1. (101̄1)-oriented Pd₁₅Sn₂ surface [R3̄]: ML-r2SCAN meta-GGA surface energy 1.60 J/m2
2. KSbSe₃/Ba₀.₅Sr₀.₅Hf₀.₇₅Ti₀.₂₅O₃ interface, strained to KTaO₃ (001): an ML model of a dielectric-dependent hybrid + SOC (remark: this method failed a lab check) hole barrier from the first layer into the second 0.32 eV
3. WC on N-terminated diamond(100): ML-r2SCAN meta-GGA interface energy 4.35 J/m²
4. Th₃Ni₃Sb₄ [I4̄3d]: ML-r2SCAN+rVV10 hole mass 1.97 m_e
5. ScGaSb₂ [Pmn2₁]: ML-r2SCAN meta-GGA plasma frequency 2.30 eV
6. CaCo4 [Pmmn]: ML-GGA-PBEsol resistivity at 300 K 16.9 μΩ cm
7. Na3BaMo6Se8 [P-1]: ML-r2SCAN meta-GGA bulk modulus 45.0 GPa
8. a-ZrO₂/MgPd interface: ML-r2SCAN meta-GGA (remark: a learned potential made the glass; this method failed a lab check) effective work function 3.77 eV
9. a-Al₂O₃/crystalline RhZr interface, interfacial oxygen 7 nm⁻²: ML-r2SCAN meta-GGA (remark: a learned potential made the glass) unrelaxed work of separation 3.12 J/m²
10. MgCd₂As₆O₁₈ [R3̄m], neutral missing O atom, O-rich: ML-r2SCAN meta-GGA formation energy 3.33 eV
11. C16H12F3PO4 [P-1]: ML-r2SCAN+rVV10 hole mass 12.0 m_e
12. Nb₅Ge₃ [I4/mcm], neutral missing Nb atom, Nb-rich: ML-r2SCAN meta-GGA formation energy 2.22 eV
13. GdHf₅Sb₅AsAu [P4/nmm]: ML-GGA-PBEsol resistivity at 300 K 34.2 μΩ cm
14. MoSi₂ on ZnO(0001): ML-r2SCAN meta-GGA interface energy -0.41 J/m²
15. LaLuO₃/PbSnO₃ interface, strained to Ba₀.₅Pb₀.₅HfO₃ (001): an ML model of a dielectric-dependent hybrid + SOC (remark: this method failed a lab check) electron barrier from the first layer into the second -3.50 eV
16. KSc₁₆Se₃S₁₂ [Pm3̄m]: ML-r2SCAN meta-GGA (remark: without LO-TO splitting) highest zone-center phonon 362 cm-1